Estimates for ideal, clean interfaces

InGaAs2(001) [P-4m2] [zincblende (100)] with a NdSe(100) [Fm-3m] overlayer
functional: ML-estimated r²SCAN+rVV10
remark: this method failed a lab check: work of separation
separation work: 1.35 J m⁻²

Y6WO12(10-11) [R-3] with a HfN(100) [Fm-3m] overlayer
functional: ML-estimated r²SCAN+rVV10
remark: this method failed a lab check: work of separation
separation work: 1.91 J m⁻²